formula	space group	system	method	work function Φ [eV]
YBeSn	P63/mmc	(10-12) facet	ML-DFT (PBEsol)	3.93
Mo2W6C7Se6	P4/mmm	(110) surface	ML-r2SCAN meta-GGA	4.88
V2Sr3	Cmcm	(001) facet	ML-r2SCAN meta-GGA	2.76
Mg8Sn	C2/m	(001) surface	ML-r²SCAN+rVV10	3.83
Y4GaGeAu3	R-3	(0001) facet	ML-r2SCAN meta-GGA	3.26
Ta6ReFe	Pm-3	(201) facet	ML-r2SCAN meta-GGA	4.24
TaNbV	Fmm2	(010) facet	ML-r2SCAN meta-GGA	4.62
Zr13Re2	I4/m	(001) facet	ML-r2SCAN meta-GGA	3.39